Surrogate-model predictions

- Pm-3m LaZn(100) on P4/mmm TiAlN2(110) [rock salt (100)]: estimated r2SCAN+rVV10 work of interfacial separation 1.57 J m-2
- ScB2(11-20)/Mo2B(101) interface: estimated r2SCAN+rVV10 work of interfacial separation 4.47 J m-2
- HfC(100)/RuB2(001) interface: estimated r2SCAN+rVV10 work of interfacial separation 2.54 J m-2
- NbC(100)/Ti3AlC(100) interface: estimated r2SCAN+rVV10 work of interfacial separation 2.83 J m-2
- Zr5Si3(10-10)/Bi2GeO5(110) interface: estimated r2SCAN+rVV10 (remark: this method failed a lab check: work of separation) work of interfacial separation 3.48 J m-2
- I4/mcm CuAl2(110) on Pmmn TaNi3(001): estimated r2SCAN+rVV10 work of interfacial separation 4.08 J m-2
- Ir2Si(010)/Ti5Te4(100) interface: estimated r2SCAN+rVV10 work of interfacial separation 1.36 J m-2
- LaRh(111)/Al4C3(0001) interface: estimated r2SCAN+rVV10 (remark: this method failed a lab check: work of separation) work of interfacial separation 1.43 J m-2
- CdGeAs2(100)/tetragonal GeO2(110) interface: estimated r2SCAN+rVV10 work of interfacial separation 0.75 J m-2
- ZrN(100)/RuSi(110) interface: estimated r2SCAN+rVV10 (remark: this method failed a lab check: work of separation) work of interfacial separation 2.66 J m-2
- AgCoO2(10-10)/CuGaSe2(101) interface: estimated r2SCAN+rVV10 work of interfacial separation 0.77 J m-2
- Tl(0001)/Rh(100) interface: estimated r2SCAN+rVV10 work of interfacial separation 2.83 J m-2